{"formula": "Hf3SiO8", "sg": "No. 5", "case": "I-on-O substitution", "xc": "ML-HSE06", "remark": "further charges may be stable", "(+/0) donor level above the valence band [eV]": 5.3}
{"formula": "Al2Zn3In3GaTe12", "sg": "No. 2", "case": "Si-on-Al substitution", "xc": "ML-HSE06", "remark": "further charges may be stable", "(+/0) donor level above the valence band [eV]": 1.4}
{"formula": "Ag2VO2(AsO4)", "sg": "P-1", "case": "Sr on Ag's site", "xc": "ML-r2SCAN with HSE06 band edges", "remark": "further charges may be stable", "(+/0) donor level above the valence band [eV]": 2.2}
{"formula": "YSc3O6", "sg": "P21/m", "case": "N on O's site", "xc": "ML-r2SCAN with HSE06 band edges", "remark": "further charges may be stable", "(+/0) donor level above the valence band [eV]": 1.4}
{"formula": "PtGeSe", "sg": "Pca21", "case": "F on Se's site", "xc": "ML-r2SCAN with HSE06 band edges", "remark": "further charges may be stable", "(+/0) donor level above the valence band [eV]": 0.8}
{"formula": "CsDyCdSe3", "sg": "Cmcm", "case": "Ba on Cs's site", "xc": "ML-HSE06", "remark": "further charges may be stable; 4f levels left out", "(+/0) donor level above the valence band [eV]": 2.8}
{"formula": "Ag2ZnGeS4", "sg": "I-4", "case": "Mo on Zn's site", "xc": "ML-DD-RSH-CAM", "remark": "further charges may be stable", "(+/0) donor level above the valence band [eV]": 1.7}
{"formula": "magnesium tin nitride", "sg": "No. 33", "case": "Sb-on-Sn substitution", "xc": "ML-r2SCAN with HSE06 band edges", "remark": "further charges may be stable", "(+/0) donor level above the valence band [eV]": 2.2}
{"formula": "YSc3Se6", "sg": "No. 11", "case": "Li at an interstitial site", "xc": "ML-r2SCAN with HSE06 band edges", "remark": "further charges may be stable", "(+/0) donor level above the valence band [eV]": 1.1}
{"formula": "Ba(AsF6)F", "sg": "P-1", "case": "O on F's site", "xc": "ML-HSE06", "remark": "further charges may be stable", "(+/0) donor level above the valence band [eV]": 1.2}
{"formula": "BaSr2O3", "sg": "No. 71", "case": "C-on-O substitution", "xc": "ML-r2SCAN with HSE06 band edges", "remark": "further charges may be stable", "(+/0) donor level above the valence band [eV]": 2.0}
{"formula": "NiB48As8", "sg": "No. 8", "case": "Pd-on-Ni substitution", "xc": "ML-HSE06", "remark": "further charges may be stable", "(+/0) donor level above the valence band [eV]": 0.5}
{"formula": "rhodium sesquioxide(II)", "case": "H at an interstitial site", "xc": "ML-HSE06", "remark": "further charges may be stable", "(+/0) donor level above the valence band [eV]": 2.0}
{"formula": "Sr2GaSbO6", "sg": "I4/m", "case": "Si on Sb's site", "xc": "ML-r2SCAN with HSE06 band edges", "remark": "further charges may be stable", "(+/0) donor level above the valence band [eV]": 1.0}
{"formula": "Ca2MgAs2", "sg": "No. 36", "case": "Se-on-As substitution", "xc": "ML-HSE06", "remark": "further charges may be stable", "(+/0) donor level above the valence band [eV]": 1.9}
{"formula": "potassium thiogallate", "sg": "No. 166", "case": "Sn-on-Ga substitution", "xc": "ML-DD-RSH-CAM", "remark": "further charges may be stable", "(+/0) donor level above the valence band [eV]": 2.5}
{"formula": "Cu2Al2Te3Se", "sg": "C2", "case": "Dy on Cu's site", "xc": "ML-HSE06", "remark": "further charges may be stable; 4f levels left out", "(+/0) donor level above the valence band [eV]": 1.3}
{"formula": "Ca3Pd2O7", "sg": "No. 36", "case": "O monovacancy", "xc": "ML-HSE06", "remark": "further charges may be stable", "(+/0) donor level above the valence band [eV]": 1.0}
{"formula": "bismuth niobate", "sg": "No. 5", "case": "O monovacancy", "xc": "ML-r2SCAN with HSE06 band edges", "remark": "further charges may be stable", "(+/0) donor level above the valence band [eV]": 3.3}
{"formula": "tungsten sulfoselenide", "sg": "No. 187", "case": "P-on-S substitution", "xc": "ML-HSE06", "remark": "further charges may be stable", "(+/0) donor level above the valence band [eV]": 0.0}
{"formula": "AgCuHgSiS4", "sg": "I-4", "case": "Mg on Cu's site", "xc": "ML-r2SCAN with HSE06 band edges", "remark": "further charges may be stable", "(+/0) donor level above the valence band [eV]": 1.4}
{"formula": "Ba2P2Se6", "sg": "P21/c", "case": "Sb on Se's site", "xc": "ML-HSE06", "remark": "further charges may be stable", "(+/0) donor level above the valence band [eV]": 1.0}
{"formula": "mercuric sulfide", "sg": "No. 216", "case": "S-on-Hg antisite defect", "xc": "ML-r2SCAN with HSE06 band edges", "remark": "further charges may be stable", "(+/0) donor level above the valence band [eV]": 0.3}
{"formula": "HgCdSeS", "sg": "No. 160", "case": "N-on-Se substitution", "xc": "ML-HSE06", "remark": "further charges may be stable", "(+/0) donor level above the valence band [eV]": 0.0}